## GaAs$_{0.125}$Sb$_{0.875}$/In$_{0.8125}$Al$_{0.1875}$P heterojunction on GaAs(110)
ML-HSE06 with spin–orbit coupling results
remark: this method failed a lab check
hole barrier from the first layer into the second: 1.44 eV

## Ti$_{3}$Pt$_{5}$ in contact with Ga$_{2}$AsP(110)
ML-r2SCAN with HSE06 band edges results
remark: this method failed a lab check
electron barrier: 0.99 eV

## RhZn$_{2}$TiSr$_{9}$ [C2/m, monoclinic]
ML-r2SCAN+rVV10 results
formation energy: -0.04 eV/atom

## Fe$_{2}$CuSr$_{3}$O$_{8}$ [Pmm2, orthorhombic]
ML-r2SCAN+U results
estimated band gap: 0.00 eV

## C$_{23}$H$_{32}$N$_{4}$ [P1, triclinic], lithium at the hydrogen position (Li$_{H}$)
ML-r2SCAN with HSE06 band edges results
remark: further charges may be stable
transition level above valence band (0/-1): 3.74 eV

## Ti4As [P213]
ML-DFT-r2SCAN results
formation energy: -0.50 eV/atom

## Li2WSe4 [P-42m]
ML-r2SCAN and r2SCAN+rVV10 results
static dielectric constant: 5.41

## Ca2CuGe2 [C2/m]
ML-DFT-r2SCAN results
plasma frequency: 3.11 eV